These calculated values have been blurred a little, so none is exact

## zinc-blende aluminium arsenide, Ga_{i} migration, 1+ charge state
approximate r2SCAN meta-GGA results
3D migration energy barrier E_m: 1.26 eV